* NiNa₄TeO₆ (P2/c, no. 13): ML-r2SCAN+U electron effective mass m* 0.44 m_0
* CaMnZnP2 (P2/m), (001) surface: ML-r2SCAN+rVV10 surface energy 0.87 J/m2